Machine-learning estimates, not calculations

FeF2(001) on top of HgCdTe2(001) [zincblende (100)] by ML-r2SCAN+rVV10 -> work of separation 0.52 J/m²
P-6m2 ZrTe(10-11) on Pm-3n V3Sb(100) by ML-r2SCAN+rVV10 -> work of separation 2.83 J/m²